Surrogate-model predictions (not simulated directly)

We ran ML-r2SCAN on Y2Sc2Nb3InPd4 in Pm and found that its energy of formation is -0.50 eV per atom.
When a-Si0.86Y0.14O1.13N0.53 is calculated with ML-r2SCAN (remark: a learned potential made the glass), the static dielectric constant is 7.21.